Task: estimate the ML-r²SCAN result for Ge3Nb2N5F2 [I4/mmm, no. 139].
Answer: unscreened plasma energy of free electrons 3.36 eV

Q: What does ML-r²SCAN give for Pt2GaIn [Cmcm]?
A: The unscreened plasma energy of free electrons is 5.93 eV.